Estimated by a model fitted to DFT

Ta(110) (Im3̄m)/ThP(100) (Fm3̄m) | ML-predicted r2SCAN+rVV10 | ideal work of separation 2.74 J/m^2